Machine-learning estimates, not calculations

## copper(II) sulfide (0001) covered by cesium(110)
ML-predicted r2SCAN+rVV10 results
separation work: 1.2 J/m^2

## copper aluminum disulfide (110) covered by sodium tetrafluoroaluminate (010)
ML-predicted r2SCAN+rVV10 results
separation work: 0.4 J/m^2

## CaGeN2(001) covered by Si3Ge(110) [diamond structure (100)]
ML-predicted r2SCAN+rVV10 results
separation work: 2.7 J/m^2

## Zr3Al3C5(0001) covered by yttrium hexaboride (111)
ML-predicted r2SCAN+rVV10 results
separation work: 2.2 J/m^2

## Cmcm FeAl6(001) on Pmc21 InGaN2(010) [wurtzite (10-10)]
ML-predicted r2SCAN+rVV10 results
remark: this method failed a lab check: work of separation
separation work: 2.5 J/m^2

## Pt2Si3(0001) covered by cobalt aluminide (110)
ML-predicted r2SCAN+rVV10 results
separation work: 2.9 J/m^2

## dirhodium phosphide (100) covered by molybdenum mononitride (10-10)
ML-predicted r2SCAN+rVV10 results
separation work: 4.6 J/m^2

## zinc selenide (110) covered by tantalum iridium telluride (001)
ML-predicted r2SCAN+rVV10 results
remark: this method failed a lab check: work of separation
separation work: 0.2 J/m^2